compound & space group & theory & remark & result \\
\hline
Ce2O2Se & P-3m1 & ML-HSE06 & - & predicted band gap 2.41 eV \\
monoclinic Ag₂SnSeS₂ & Cc & ML-r2SCAN & - & directionally averaged lattice thermal conductivity κ_l at room temperature for a monoisotopic composition (Peierls–Boltzmann equation, r2SCAN) 0.39 W/m-K \\
Ti2AlN on SiGe(110) & - & ML-r²SCAN with HSE06 band edges & this method failed a lab check & electron Schottky barrier 0.54 eV \\
Zn2B11Os6Pt17 & Cm & ML-r2SCAN & - & bulk resistivity at room temperature 43.0 uOhm cm \\